Rough figures, taken from calculations and perturbed at random.

The binding energy of the complex (isolated defects minus complex) for (Si(As)–H(i))⁰ formed from Si(As)⁻ + H(i)⁺ for a silicon–hydrogen defect pair (Si(As)–H(i)) in zinc-blende AsGa (F-43m, No. 216), according to approximate hybrid DFT (HSE06), is 0.71 eV.
Approximate hybrid DFT (HSE06) puts the binding energy of the complex (isolated defects minus complex) for Fermi level in the middle of the gap for a scandium–vacancy defect pair (Sc(Ti)–V(O)) in tetragonal O3SrTi (remark: sensitive to the host's soft mode; the perfect host can distort, which the reference lacks) at -0.2 eV.
Checked the approximate hybrid DFT (HSE06) binding energy of the complex (isolated defects minus complex) for Fermi level at the valence band maximum for a beryllium–tin defect pair (Be(C)–Sn(C)) in cubic diamond (C) and got 6.26 eV.
Within approximate hybrid DFT (HSE06), the binding energy of the complex (isolated defects minus complex) for (Be(B)–Si(B))²⁻ formed from Be(B)⁻ + Si(B)⁻ for a beryllium–silicon defect pair (Be(B)–Si(B)) in h-BN (P63/mmc, No. 194) (remark: Be_B–Si_B(-2) may not be converged) comes to -0.12 eV.
Note on a lanthanum–oxygen defect pair (La(Ca)–O(F)) in fluorite CaF2 (remark: the host may rearrange around La_Ca–O_F(+2); the host may rearrange around O_F(+1)): binding energy of the complex (isolated defects minus complex) for (La(Ca)–O(F))²⁺ formed from La(Ca)⁺ + O(F)⁺ with approximate hybrid DFT (HSE06) is -0.55 eV.
Next is a nitrogen–hydrogen defect pair (N(O)–H(i)) in m-O2Zr (remark: N_O–H_i(+6) may not be converged), where approximate hybrid DFT (HSE06) puts the binding energy of the complex (isolated defects minus complex) for (N(O)–H(i))⁶⁺ formed from N(O)⁵⁺ + H(i)⁺ at about -0.56 eV.
Modelling a beryllium–beryllium defect pair (Be(Ga)–Be(Ga)) in zinc-blende AsGa with approximate DFT (r2SCAN), one finds that the binding energy of the complex (isolated defects minus complex) for (Be(Ga)–Be(Ga))²⁻ formed from Be(Ga)⁻ + Be(Ga)⁻ is -0.37 eV.
